Approximate values from a learned model for real and hypothetical materials (not simulated directly):

| Formula | Symmetry | Case | Functional | Remark | Result |
|---|---|---|---|---|---|
| C7H16AgN3O4 | P-1 | O-site vacancy | ML-r²SCAN with HSE06 band edges | further charges may be stable | (-/0) thermodynamic transition level below the conduction band edge 0.88 eV |
| barium aluminum tin telluride Ba3Al8SnTe16 | C2 | interstitial H, in the growth that favours it most | ML-r²SCAN+rVV10 with HSE06 band edges | further charges may be stable | E_f(q = +1, E_F = E_VBM) 0.47 eV |
| NaInAgSb2As | P-1 | - | ML-r²SCAN+rVV10 | - | ΔE to next CB 0.37 eV |
| strontium zinc selenide SrZn4Se5 | P3m1 | - | ML-r2SCAN meta-GGA | - | maximum effective transverse piezoelectric stress constant of a clamped thin film 0.187 C/m2 |
| zinc aluminum selenide Zn3Al2Se6 | R3 | at 300 K | ML-r2SCAN meta-GGA | - | volumetric specific heat at constant volume 1.59 MJ/(m³ K) |
| Cd8Bi8Se2Br7O14F | P-1 | - | ML-HSE06 hybrid DFT | - | index of refraction (n) 2.24 |
| Mg4InGe3Pd | Cmmm | - | ML-r2SCAN meta-GGA | - | plasma frequency along the direction where it is lowest 4.18 eV |
| intermetallic TaAgPb | P-62m | - | ML-r2SCAN meta-GGA | - | optical reflectivity R at 633 nm 55.0 % |
| RaSeO2 | Cmcm | - | ML-HSE06 hybrid DFT | - | estimated smallest valence-to-conduction band separation at the same k-point 3.00 eV |
| CaZr4(AsO4)6 | R-3 | - | ML-r2SCAN meta-GGA | - | index of refraction (n) 1.73 |
| amorphous N71Sc29 oxide | - | - | ML-r²SCAN with HSE06's shift | a learned potential made the glass; this method failed a lab check | refractive index n at λ = 633 nm 1.810 |
| C17H9Br2NO3Ba | P-1 | (100) surface, from the bulk band edges | ML-r²SCAN+rVV10 | - | E_vac − E_CBM 3.32 eV |